Machine-learning estimates, not calculations

Ca(001) on VB(111)
functional: ML-r2SCAN+rVV10
remark: this method has passed no lab check, and failed one on pairs that react
interface separation energy: 2.19 J m-2

hexagonal PtSb(10-10) covered by orthorhombic CoGe2(111)
functional: ML-r2SCAN+rVV10
work of separation per unit area: 1.43 J m-2

chalcopyrite CaGeN2(001) covered by rhombohedral MoS2(0001)
functional: ML-r2SCAN+rVV10
work of separation per unit area: 0.63 J m-2

tetragonal Ba3In2O6(001) covered by cubic BaSe(100)
functional: ML-r2SCAN+rVV10
work of separation per unit area: 0.6 J m-2